Neural-network predictions for materials that may not exist (not calculations)

According to ML-r2SCAN, a-Si₁₆.₇Mg₁₂.₄La₁₀.₈O₅₆.₅N₃.₆ (remark: a learned potential made the glass) has a predicted band gap E_g including band-tail states of 3.81 eV.
According to ML-r2SCAN with HSE06 band edges, a vacancy on the oxygen sublattice (V_{O}) in Ba₃Y₂O₆ (I4/mmm) (remark: further charges may be stable) has a donor level (1+/0) above E_v of 3.58 eV.
At the ML-HSE06 level, zirconium substituting for rubidium (Zr_{Rb}) in RbMnNpO₆ (P312) (remark: further charges may be stable) shows a donor level (1+/0) above E_v of 2.16 eV.
According to ML-r2SCAN, TiRhGe2 (Cmcm) has a Drude plasma energy ħΩ_p of 3.25 eV.
At the ML-r2SCAN+rVV10 with HSE06 band edges level, NdSF (001) (P4/nmm) on a RbDyO₂ (0001) (R-3m) substrate (remark: 4f levels left out) shows a VBO (film − the substrate) of -1.82 eV.
According to ML-HSE06, a-Ga₃₀Y₁₀O₆₀ (remark: a learned potential made the glass) has a predicted band gap E_g including band-tail states of 4.39 eV.
According to ML-r2SCAN, GdAuOS (P4bm) has an effective mass of electrons of 0.45 m_0.
According to ML-r2SCAN, the (20-21) surface of Sc7Hf2 (P-31m) has a work function of 3.33 eV.
At the ML-r2SCAN+rVV10 with HSE06 band edges level, LaInO₃ (100) (Pnma) on a LaTaO₄ (100) (P2₁/c) substrate shows a VBO (film − the substrate) of 0.41 eV.
At the ML-r2SCAN level, In₂Co₆B₄O₂₁ (P-1) shows a m_h* of 7.1 m_0.
According to ML-r2SCAN, the (102) face of Y₉Lu₃Ti₂TcO₂₇ (Pnma) has an ionisation energy of 5.14 eV.
At the ML-r2SCAN+rVV10 with HSE06 band edges level, AuSn₄ (010) (Ccce)/HfO₂ (11-1) (P2₁/c) (remark: this method failed a lab check) shows an electron injection barrier of 1.70 eV.